La₄Sb₄O₁₁(010) surface (Pm), from the bulk band edges; ML-r2SCAN; electron affinity: 2.83 eV
CaAu₂F₈ (P2₁/c); ML-r2SCAN; Debye temperature θ_D from the average phonon frequency: 523 K
Ta2Al4CrCo6 (R-3m); ML-r2SCAN; average sound speed v_avg: 3.96 km s⁻¹
Ca₂Sn₃O₈ (P6₃mc); ML-r2SCAN; longitudinal piezoelectric e constant maximised over direction: 0.44 C m⁻²